Properties predicted by machine learning for real and hypothetical materials (not simulated directly):

Calculations on a MgSe0.6875S0.3125/In0.75Al0.25As0.75Sb0.25 heterostructure, strained to AlAs0.5Sb0.5 (001) with ML-HSE06 + SOC (remark: this method failed a lab check) yield a hole barrier from the first layer into the second of -2.19 eV.
Calculations on In0.1875Al0.8125P/GaAs0.6875Sb0.3125 on InAs(001) with ML-HSE06 + SOC (remark: this method failed a lab check) yield a hole barrier from the first layer into the second of -0.82 eV.
With ML-HSE06 + SOC, we obtain for an In0.8125Al0.1875As0.375P0.625/Al0.5Ga0.5As0.75Sb0.25 heterostructure, strained to AlAs0.5Sb0.5 (001) (remark: this method failed a lab check) a hole barrier from the first layer into the second of -0.41 eV.
Calculations on a Ga0.25In0.75As/Ga0.0625Al0.9375Sb heterostructure, strained to In0.6875Ga0.3125As (001) with ML-HSE06 + SOC (remark: this method failed a lab check) yield a hole barrier from the first layer into the second of -0.39 eV.
Calculations on Zn0.125Mg0.875Se/Hg0.625Zn0.25Mg0.125S on InP(001) with ML-HSE06 + SOC (remark: this method failed a lab check) yield a hole barrier from the first layer into the second of -0.54 eV.
With ML-HSE06 + SOC, we obtain for In0.0625Al0.9375Sb/GaSb on InP(001) (remark: this method failed a lab check) a hole barrier from the first layer into the second of -0.40 eV.
Calculations on a MgS/Ga0.3125Al0.6875As heterostructure, strained to GaAs (001) with ML-HSE06 + SOC (remark: this method failed a lab check) yield a hole barrier from the first layer into the second of -2.28 eV.
With ML-HSE06 + SOC, we obtain for a Ga0.4375In0.5625As/Mg0.625Zn0.375Se heterostructure, strained to InP (001) (remark: this method failed a lab check) a hole barrier from the first layer into the second of 1.42 eV.
With ML-HSE06 + SOC, we obtain for a GaP0.3125As0.6875/In0.9375Al0.0625As0.5P0.5 heterostructure, strained to GaSb (001) (remark: this method failed a lab check) a hole barrier from the first layer into the second of 0.41 eV.
Calculations on a GaSb0.5P0.5/AlP0.5As0.5 heterostructure, strained to GaAs (001) with ML-HSE06 + SOC (remark: this method failed a lab check) yield a hole barrier from the first layer into the second of 1.18 eV.
With ML-HSE06 + SOC, we obtain for a ZnSe/Hg0.3125Zn0.625Mg0.0625S heterostructure, strained to AlP (001) (remark: this method failed a lab check) a hole barrier from the first layer into the second of 0.51 eV.
Calculations on a GaSb/AlP heterostructure, strained to GaSb (001) with ML-HSE06 + SOC (remark: this method failed a lab check) yield a hole barrier from the first layer into the second of 1.01 eV.
Calculations on an In0.25Al0.75As0.1875P0.8125/ZnTe0.125Se0.875 heterostructure, strained to GaAs (110) with ML-HSE06 + SOC (remark: this method failed a lab check) yield a hole barrier from the first layer into the second of 0.02 eV.
Calculations on an In0.3125Ga0.6875As0.9375P0.0625/Al0.125Ga0.875As0.8125Sb0.1875 heterostructure, strained to GaAs (110) with ML-HSE06 + SOC (remark: this method failed a lab check) yield a hole barrier from the first layer into the second of -0.12 eV.
Calculations on an In0.0625Ga0.9375As0.875P0.125/Ga0.75In0.25P heterostructure, strained to GaAs (001) with ML-HSE06 + SOC (remark: this method failed a lab check) yield a hole barrier from the first layer into the second of 0.35 eV.
Calculations on a GaSb0.5625As0.4375/Ga0.1875In0.8125As heterostructure, strained to InAs (001) with ML-HSE06 + SOC (remark: this method failed a lab check) yield a hole barrier from the first layer into the second of 0.42 eV.
With ML-HSE06 + SOC, we obtain for a Mg0.125Cd0.0625Zn0.8125O/Zn0.8125Cd0.1875O heterostructure, strained to GaN (0001) (remark: this method failed a lab check) a hole barrier from the first layer into the second of -0.15 eV.
With ML-HSE06 + SOC, we obtain for In0.9375Ga0.0625As/In0.125Al0.375Ga0.5As0.1875Sb0.8125 on InP(001) (remark: this method failed a lab check) a hole barrier from the first layer into the second of -0.48 eV.
With ML-HSE06 + SOC, we obtain for a Si0.8125Ge0.0625Sn0.125/Ge heterostructure, strained to MgS0.6875Se0.3125 (001) (remark: this method failed a lab check) a hole barrier from the first layer into the second of -0.37 eV.
Calculations on a Mg0.8125Zn0.1875S/In0.75Ga0.25As0.3125P0.6875 heterostructure, strained to InP (001) with ML-HSE06 + SOC (remark: this method failed a lab check) yield a hole barrier from the first layer into the second of -1.72 eV.
Calculations on a ZnTe0.5S0.5/AlAs heterostructure, strained to GaAs (001) with ML-HSE06 + SOC (remark: this method failed a lab check) yield a hole barrier from the first layer into the second of 0.10 eV.
Calculations on a GaAs/Ga0.8125Al0.1875As heterostructure, strained to GaSb (001) with ML-HSE06 + SOC (remark: this method failed a lab check) yield a hole barrier from the first layer into the second of 0.10 eV.
Calculations on a Mg0.375Hg0.625Se/InP0.625As0.375 heterostructure, strained to GaSb (110) with ML-HSE06 + SOC (remark: this method failed a lab check) yield a hole barrier from the first layer into the second of -0.45 eV.
With ML-HSE06 + SOC, we obtain for a Ga0.6875Al0.3125N/Zn0.8125Mg0.1875O heterostructure, strained to Al0.375Ga0.625N (0001) (remark: this method failed a lab check) a hole barrier from the first layer into the second of -0.20 eV.